A fitted model's guesses:

We ran ML-r²SCAN with HSE06 band edges on Li on Zn's site in ZnIn2SnP4 [I-42m] (remark: further charges may be stable) and found that its (0/−1) acceptor level below the conduction band is 1.44 eV. When $\mathrm{V_{Te}}$ in ordered SnTe$_{0.5}$Se$_{0.5}$ [R3m] is calculated with ML-r²SCAN+rVV10 with HSE06 band edges (remark: further charges may be stable), the (0/−1) acceptor level below the conduction band is 0.23 eV. When $\mathrm{Ca_{Ga}}$ in GdGaO$_{3}$ [R$\bar{3}$c] is calculated with ML-r²SCAN with HSE06 band edges (remark: further charges may be stable), the (0/−1) acceptor level below the conduction band is 4.93 eV. We ran ML-r²SCAN+rVV10 with HSE06 band edges on $\mathrm{Sc_{Zn}}$ in kesterite Ag$_{2}$ZnSnTe$_{4}$ (remark: further charges may be stable) and found that its (0/−1) acceptor level below the conduction band is 0.01 eV. We ran ML-r²SCAN with HSE06 band edges on $\mathrm{Ge_{Se}}$ in Na$_{3}$Nd$_{4}$Ga$_{3}$Mo$_{6}$Se$_{6}$O$_{48}$ [C2/m] (remark: further charges may be stable; 4f levels left out) and found that its (0/−1) acceptor level below the conduction band is 2.72 eV. We ran ML-HSE06 on $\mathrm{Mn_{Ge}}$ in Ge$_{3}$CO$_{8}$ [I$\bar{4}$2m] (remark: further charges may be stable) and found that its (0/−1) acceptor level below the conduction band is 2.45 eV. We ran ML-r²SCAN+rVV10 with HSE06 band edges on $\mathrm{H_{i}}$ in Ge$_{3}$Te$_{5}$OsPt [Pa$\bar{3}$] (remark: further charges may be stable) and found that its (0/−1) acceptor level below the conduction band is 0.04 eV. When $\mathrm{Cr_{Sn}}$ in CaSnF$_{6}$ [Fm$\bar{3}$m] is calculated with ML-HSE06 (remark: further charges may be stable), the (0/−1) acceptor level below the conduction band is 3.82 eV. When $\mathrm{Nd_{La}}$ in La$_{4}$N$_{2}$Se$_{3}$ [C2/c] is calculated with ML-HSE06 (remark: further charges may be stable; 4f levels left out), the (0/−1) acceptor level below the conduction band is 0.01 eV. We ran ML-r²SCAN+rVV10 with HSE06 band edges on $\mathrm{C_{As}}$ in Ca$_{4}$As$_{2}$O [I4/mmm] (remark: further charges may be stable) and found that its (0/−1) acceptor level below the conduction band is 1.13 eV. We ran ML-HSE06 on Br on S's site in Cd3ZnS4 [P-43m] (remark: further charges may be stable) and found that its (0/−1) acceptor level below the conduction band is 0.01 eV. We ran ML-r²SCAN with HSE06 band edges on $\mathrm{P_{O}}$ in BiZnVO$_{5}$ [P2$_{1}$/c] (remark: further charges may be stable) and found that its (0/−1) acceptor level below the conduction band is 1.49 eV.